Estimated by a model fitted to DFT

Task: estimate the ML-predicted r²SCAN+rVV10 result for MoN(11-20) [P63mc] on a Ca(110) [Fm-3m] substrate.
Answer: work of separation 2.09 J/m²

Task: estimate the ML-predicted r²SCAN+rVV10 result for P63/mcm Ti5Si3(0001) on Fm-3m DyH2(111).
Answer: work of separation 2.22 J/m²

Q: What does ML-predicted r²SCAN+rVV10 give for YB4(110) [P4/mbm] on a V2MoO8(010) [Cmm2] substrate (remark: this method failed a lab check: work of separation)?
A: The work of separation is 2.82 J/m².

Q: What does ML-predicted r²SCAN+rVV10 give for TaN(100) [Fm-3m] on a RhSi(110) [P213] substrate?
A: The work of separation is 2.55 J/m².

Q: What does ML-predicted r²SCAN+rVV10 give for AuZn(100) [Pm-3m] on a GaAs(100) [F-43m] substrate (remark: this method failed a lab check: work of separation)?
A: The work of separation is 1.57 J/m².

Q: What does ML-predicted r²SCAN+rVV10 give for BN(0001) [P63/mmc] on a SiO2(101) [I-42d] substrate?
A: The work of separation is 0.19 J/m².

Task: estimate the ML-predicted r²SCAN+rVV10 result for Fm-3m VN(100) on R-3m BaGeF6(01-12) (remark: this method failed a lab check: work of separation).
Answer: work of separation 0.73 J/m²

Q: What does ML-predicted r²SCAN+rVV10 give for F-43m InP(110) on R-3m BaSiF6(11-20)?
A: The work of separation is 0.24 J/m².

Task: estimate the ML-predicted r²SCAN+rVV10 result for TaB(111) [Cmcm] on a CoSn2(110) [I4/mcm] substrate.
Answer: work of separation 3 J/m²

Q: What does ML-predicted r²SCAN+rVV10 give for Cu3Sn(100) [Pmmn] on a Si2N2O(100) [Cmc21] substrate (remark: this method failed a lab check: work of separation)?
A: The work of separation is 2.26 J/m².

Q: What does ML-predicted r²SCAN+rVV10 give for V5Si3(100) [I4/mcm] on an OsSb2(110) [Pnnm] substrate (remark: this method failed a lab check: work of separation)?
A: The work of separation is 2.99 J/m².

Task: estimate the ML-predicted r²SCAN+rVV10 result for Fe(110) [Im-3m] on a WSe2(0001) [P63/mmc] substrate (remark: this method failed a lab check: work of separation).
Answer: work of separation 1.05 J/m²